ML-r2SCAN predicts that Ag and Ca on each other's sites in CaAg (Pnma) (charge: 0) has an E_f (close antisite pair) of 2.0 eV.
ML-r2SCAN gives Sn and B on each other's sites in Sn3BN5 (P2/m) (charge: 0) an E_f (close antisite pair) of 2.9 eV.
ML-r2SCAN predicts that the (Ba_Zn + Zn_Ba) defect complex in HfZnBa2S5 (Cmc21) (charge: 0) has an E_f (close antisite pair) of 3.0 eV.
ML-r2SCAN predicts that the interchange of one Nb atom and one V atom in Nb7VLi8O24 (R3) (charge: 0) has an E_f (close antisite pair) of 0.1 eV.
ML-r2SCAN gives Si and Ti on each other's sites in Ti7SiP8 (Fm-3m) (charge: 0) an E_f (close antisite pair) of 1.5 eV.
ML-r2SCAN+rVV10 gives the (O_S + S_O) defect complex in Te3SO8 (P-1) (charge: 0) an E_f (close antisite pair) of 8.0 eV.
ML-r2SCAN predicts that the (Au_Ag + Ag_Au) defect complex in Au4Ag3Pt (Immm) (charge: 0) has an E_f (close antisite pair) of 0.1 eV.
ML-r2SCAN predicts that Zn and Ti on each other's sites in TiZnSn (P63mc) (charge: 0) has an E_f (close antisite pair) of 1.4 eV.